Estimates, from a fitted model

# ML-estimated band gap [eV]; ML-estimated average volume per atom [Å³/atom]; ML-estimated static dielectric constant
LuB₂PdBrO₅: 2.2, 13.33, 8.3
Yb2Se2.4C0.6: 1.2, 22.6, 15.1
tungsten tin selenide (W₀.₉₉₅Sn₀.₀₀₅Se₂): 1.5, 20.3, 12.5
sodium cobalt nickel oxide (NaCo₀.₉₅Ni₀.₀₅O₂): 1.7, 9.53, 10.2
Si₀.₅₃Ge₀.₄₇: 1.0, 21.2, 12.9
LiGa0.99In0.01Se2: 3.3, 23.0, 8.2
bismuth zinc telluride (Bi₁.₈₄Zn₀.₁₆Te₃): 0.25, 33.2, 104
MgAlV₀.₀₅Cr₀.₉₅O₄: 3.1, 9.99, 8.9
gadolinium yttrium hydride (Gd₀.₉₃Y₀.₀₇H₃): 2.6, 10.12, 18.1
LiInS₁.₇₈Se₀.₂₂ (No. 122): 3.2, 22.7, 8.1
barium calcium titanium sulfide (Ba₀.₉₈Ca₀.₀₂TiS₃): 0.32, 22.9, 52
calcium cerium magnesium sulfide (Ca₀.₉₉Ce₂Mg₀.₀₁S₄) (No. 220): 2.2, 23.4, 18.2
Si₀.₉B₀.₁O₂: 8.3, 12.57, 4.71
Sn₀.₃Si₀.₇GeTe₃: 0.77, 30.6, 22.7
manganese aluminum scandium oxide (MnAl₀.₈Sc₁.₂O₄): 4.2, 11.09, 12.2
calcium strontium silver antimonide (Ca₀.₉₄Sr₀.₀₆AgSb): 0.67, 25.0, 20.3
strontium iron bismuth oxide (Sr₀.₄₄FeBi₀.₅₆O₂.₉₃₅): 1.9, 12.37, 43.8
SrZrP₂O₈: 5.7, 13.41, 9.9
sodium yttrium silver sulfide (Na₀.₉YAg₀.₁S₂): 3.3, 22.5, 12.8
Ba1.7Sr0.3InBiSe5: 1.8, 30.2, 23.6
Mg₂Te₄AgIn: 1.7, 32.6, 8.9
MgBe₀.₁Hg₀.₉Si₂P₄: 2.1, 20.5, 12.2
scandium yttrium hydride (Sc₀.₁₃Y₀.₈₇H₃): 2.5, 9.41, 17.6
Sr₈Al₁₀B₁₂O₄₁: 5.9, 13.03, 6.3
KHoTe4: 0.9, 33.8, 13.5
Ba₀.₀₅Sr₀.₉₅BiS₂F: 1.1, 23.1, 55
cesium tantalum silver selenide (Cs₃Ta₂Ag₃Se₈): 2.2, 32.1, 7.4
copper indium gallium selenide (Cu₀.₇₈In₀.₆Ga₀.₄Se₂): 1.3, 23.7, 11.3
Sc0.25In0.75H9N3F3: 5.5, 9.15, 5.9
lead mercury selenide (Pb₀.₉₈Hg₀.₀₂Se): 0.23, 28.7, 253
MnTe₀.₄₆Se₀.₅₄: 2.3, 25.1, 12.8
Mn₄As₂F₃: 1.9, 15.11, 13.7